Estimates from a network trained on simulations for known or invented materials.

Task: estimate the ML-r2SCAN+rVV10 with HSE06 band edges result for the rhombohedral NaHoS₂(101̄4)/orthorhombic MgTe₂O₅(110) heterojunction (remark: 4f levels left out).
Answer: valence-band offset (NaHoS₂ minus MgTe₂O₅) 0.24 eV

Task: estimate the ML-r2SCAN+rVV10 result for amorphous B₀.₅₈Bi₀.₄₂O₁.₅ (remark: a learned potential made the glass).
Answer: density ρ 5.93 g/cm3

Q: What does ML-optB86b-vdW give for YSb₄Pd₃S₄ (P1̄)?
A: The estimated band gap E_g is 0.00 eV.

Q: What does ML-r2SCAN+rVV10 with HSE06 band edges give for cobalt aluminide (110) on a lanthanum phosphate (001) (monazite structure) substrate?
A: The φ_Bn is 3.15 eV.